Machine-learning estimates (not simulated directly):

Compound, Symmetry, Theory, Bulk modulus B0 [GPa]
Pt8TaZn7, R3m, ML-DFT (r2SCAN), 200
C9H7N3OS, "P-1, no. 2", ML-r2SCAN+rVV10, 13.6
Ba3Mn5Cu3Sn2Au2, P-6m2, ML-DFT (r2SCAN), 54
GaLa3N, "Pm-3m, no. 221", ML-DFT (r2SCAN), 71
As14Ba3, "Pma2, no. 28", ML-r2SCAN+rVV10, 26.5
CaGd2Al2Ge4, P4/mmm, ML-DFT (r2SCAN), 71
NiPt2Cu2, C2/m, ML-DFT (r2SCAN), 211
F48LiNa7P8, "Fm-3m, no. 225", ML-DFT (r2SCAN), 18.8
PbRbSb, "P1, no. 1", ML-r2SCAN+rVV10, 15.6
Nb4S4Si, "Pbam, no. 55", ML-DFT (r2SCAN), 31.8
As3Se6Y7, "R-3, no. 148", ML-DFT (r2SCAN), 55
MnScHf2C4, P4/mmm, ML-DFT (r2SCAN), 217